Estimates, from a fitted model

For each compound: ML-estimated highest phonon frequency [meV]; ML-estimated polycrystalline Young's modulus [gigapascals]; ML-estimated Debye temperature [kelvin]; ML-estimated formation enthalpy [eV/atom]
ZrTa₃O₆ is 94.5, 210, 406, -2.88
Ti₃(AlO₃)₄ [I-43d, no. 220] is 107, 280, 770, -3.34
H₉ReSr is 258, 44, 317, -0.22
PrOF is 54.4, 150, 385, -4.16
TeGe₂ is 30.0, 50, 218, -0.07
KSeCP is 196, 17, 167, -0.24
CdBi₃PO₈ is 118, 80, 273, -1.67
MgBi2Se4 is 26.3, 53, 192, -0.61